Estimates from a network trained on simulations for known or invented materials

Calculations on the interface of SrGeO<sub>3</sub> with SrZrO<sub>3</sub> (substrate: SrTiO<sub>3</sub>(001)) with an ML model of a dielectric-dependent hybrid+SOC (remark: this method failed a lab check) yield a conduction band offset of SrZrO<sub>3</sub> with respect to SrGeO<sub>3</sub> of 3.22 eV.
With ML-r2SCAN, we obtain for dilute-limit Cu incorporation in Pd a solution energy E<sub>sol</sub> (elemental solute reference) of -0.19 eV.
Calculations on amorphous Ag<sub>0.2</sub>Se<sub>0.3</sub>S<sub>0.5</sub> with ML-r2SCAN with HSE06's shift (remark: a learned potential made the glass; this method failed a lab check) yield an estimated optical band gap E<sub>g</sub> from the Tauc plot of 0.93 eV.
Calculations on monoclinic Ca(SCN)<sub>2</sub> (C2/c, monoclinic) with ML-HSE06 yield a high-frequency dielectric constant ε<sub>∞</sub> of 3.48.
Calculations on cubic Sn<sub>18</sub>Ge<sub>6</sub>Te<sub>5</sub>(1 1 1) (F-43m, cubic) with ML-r2SCAN yield a specific surface energy of 0.48 J m-2.
With ML-r2SCAN+rVV10, we obtain for VN(100)/ML ZrS<sub>2</sub> a rigid work of separation of 0.86 J m-2.
Calculations on orthorhombic Ba<sub>4</sub>Al<sub>4</sub>Si<sub>3</sub>Pd (Pnma, orthorhombic) with ML-r2SCAN yield an estimated energy band gap of 0.00 eV.
With ML-r2SCAN on a learned potential's paths, we obtain for Si migration by the interstitial mechanism in YFeCuSi2 (I-4m2) (path: the easiest) a diffusion barrier of 0.63 eV.